Within ML-DFT-r2SCAN, a film of SrRu on a-HfO2 (remark: a learned potential made the glass; this method failed a lab check) is found to have an effective work function of 3.28 eV.
Within ML-DFT-r2SCAN, the MgCaS2 (1 1 0) surface (I-42d) (from the bulk band edges) is found to have an ionization potential of 5.94 eV.
Within ML-DFT-HSE06, Zn_W in ZnWON2 (P1) (remark: further charges may be stable) is found to have a transition level above valence band (0/-1) of 0.74 eV.
La6PN2 (C2/m) was studied in ML-DFT-r2SCAN, where its plasma frequency equals 2.14 eV.
Within ML-r²SCAN+rVV10 with HSE06 band edges, In6WO12(11-20) (R-3) contacted by Ti2AlC(0001) (P63/mmc) (remark: this method failed a lab check) is found to have an electron barrier of -0.08 eV.
Within ML-DFT-r2SCAN, the Zr3PbTe (0 1 0) surface (Pmmm) is found to have a work function of 3.87 eV.
crystalline MoAlN2 on amorphous SiO2 was studied in ML-DFT-r2SCAN (remark: a learned potential made the glass; this method failed a lab check), where its effective work function equals 3.42 eV.
LaF3 (P-3c1) was studied in ML-DFT-HSE06, where its electronic permittivity equals 2.67.